Estimates for ideal, clean interfaces

crystal; theory; remark; work of separation W_sep [J/m^2]
Ti3AlN(110) [Pm-3m] grown on Bi2In4S9(001) [P2_1/m]; ML-estimated r²SCAN+rVV10; this method failed a lab check: work of separation; 3.39
Amm2 BaTiO3(100) on P-4m2 InGaSb2(001) [zincblende (100)]; ML-estimated r²SCAN+rVV10; -; 0.77
ThGe(100) [Fm-3m] grown on VN(100) [Fm-3m]; ML-estimated r²SCAN+rVV10; -; 1.69
corundum-type In2O3(0001) covered by NiAl(110); ML-estimated r²SCAN+rVV10; this method failed a lab check: a work of adhesion's change between two substrates; 2.1
Pnnm CuSe2(010) on Fm-3m Pt(111); ML-estimated r²SCAN+rVV10; -; 1.86
Pm-3m RbCaF3(100) on P4/nmm SnO(001); ML-estimated r²SCAN+rVV10; -; 0.18
BaHBr(001) [P4/nmm] grown on BeO(10-10) [P6_3mc]; ML-estimated r²SCAN+rVV10; -; 0.6
TaB(001) [Cmcm] grown on Sb2Te3(0001) [R-3m]; ML-estimated r²SCAN+rVV10; this method failed a lab check: work of separation; 1.51
PtTe2(0001) [P-3m1] grown on La4Ti3O12(01-12) [R-3]; ML-estimated r²SCAN+rVV10; this method failed a lab check: work of separation; 0.43
ZrRu(110) [Pm-3m] grown on HfS3(001) [P2_1/m]; ML-estimated r²SCAN+rVV10; this method failed a lab check: work of separation; 2.1
NiB(110) [Cmcm] grown on SrAgP(10-10) [P6_3/mmc]; ML-estimated r²SCAN+rVV10; this method failed a lab check: work of separation; 1.58
P4/mbm KAlF4(102) on Pbcn BiVO4(001); ML-estimated r²SCAN+rVV10; -; 0.46